Predictions of a model fitted to DFT for known or invented materials

crystal	theory	remark	electron barrier [eV]
CdS(0001)–FeB2 interface	ML-r²SCAN with HSE06 band edges	this method failed a lab check	0.11
β-Ga2O3(-201)–ScSe interface	ML-r²SCAN with HSE06 band edges	this method failed a lab check	-0.23
ZrNi2Ga on InGaAs2(001)	ML-r²SCAN with HSE06 band edges	this method failed a lab check	-0.23
4H-SiC(000-1)–PdSn interface	ML-r²SCAN with HSE06 band edges	this method failed a lab check	1.40
CdTe(001)–RuGa interface	ML-r²SCAN with HSE06 band edges	this method failed a lab check	0.48
CuAl on α-Ga2O3(0001)	ML-r²SCAN with HSE06 band edges	this method failed a lab check	-0.06
InGaAs2(001)–Pd3B interface	ML-r²SCAN with HSE06 band edges	this method failed a lab check	0.05
TiC on diamond(111)	ML-r²SCAN with HSE06 band edges	this method failed a lab check	4.31
ZrIr3 on AlGaN2(10-10)	ML-r²SCAN with HSE06 band edges	this method failed a lab check	2.11
O-terminated diamond(001)–CrB interface	ML-r²SCAN with HSE06 band edges	this method failed a lab check	3.13
Hf5Si3 on Si(001), with segregated Se	ML-r²SCAN with HSE06 band edges	this method failed a lab check	0.27
AlGaN2(000-1)–ZrRh3 interface	ML-r²SCAN with HSE06 band edges	this method failed a lab check	1.96
BeTe(001)–TiCr2 interface	ML-r²SCAN with HSE06 band edges	this method failed a lab check	1.81
Mo3Os on 6H-SiC(000-1)	ML-r²SCAN with HSE06 band edges	this method failed a lab check	1.06
GaSb(001)–AuCu3 interface	ML-r²SCAN with HSE06 band edges	this method failed a lab check	0.38
ErAu2 on AlP(001)	ML-r²SCAN with HSE06 band edges	this method failed a lab check; 4f levels left out	0.38